Estimates, from a fitted model

Columns: ML-estimated modulus of rigidity [gigapascals]; ML-estimated atomic volume [Å^3]; ML-estimated highest phonon frequency [cm⁻¹]
MgSO3 = 39, 12.33, 1070
tetragonal SrSm2Ga2O7 (I4/mmm, No. 139) = 90, 12.38, 707
Ce2Mn3Ag1.8Cu7.2As7 = 36, 16.87, 249
Pr4Fe6Si3Ni2O20 = 54, 11.86, 939
GeSn6 = 22, 29.5, 190
FeIn2O4 = 54, 12.61, 646
Nd2MgAl2O7 = 110, 10.85, 766
F = 3.5, 15.15, 1108
YGa4S = 38, 19.49, 286
Tm2.81Sr2.19Ge4 = 42, 25.2, 217
Ti0.9373Ir0.0815Al1.9566Ge0.0249 = 80, 15.90, 381
Al13Lu = 41, 17.70, 341
tetragonal Ca0.99Zn0.01Fe2As2 (I4/mmm, No. 139) = 26, 17.22, 272
Ca(NaO)2 = 47, 13.89, 388
As0.5S2Ta0.5 = 17, 22.3, 456
Mn2.5Ga1.5 = 60, 13.83, 271
TeI2 = 7.6, 40.2, 173
BaEr2Fe2O7 = 72, 12.87, 684
Pr3V0.8Al0.2N0.985O0.06 = 36, 23.6, 431
Na3GaF6 = 26, 12.36, 577
NaMnBr3 = 8, 27.8, 217
Ti3As4O16 = 49, 12.97, 1018
Mg2Si0.098Ge0.392Sn0.5Bi0.01 = 38, 23.7, 267
MoTiHf = 45, 18.28, 260
Cd3Sb1.99Se0.01 = 13, 28.5, 155
GaAs0.63Bi0.37 = 34, 25.4, 258
Cu6Ga5 = 48, 13.96, 263
V2CoNa3O8 = 32, 12.51, 905
SnV2 = 68, 15.83, 287
Ca6CrAs6 = 29, 24.8, 323
Mn0.9Cd0.1F2 = 30, 13.13, 489
Ir0.2Cr0.8O2 = 100, 9.83, 781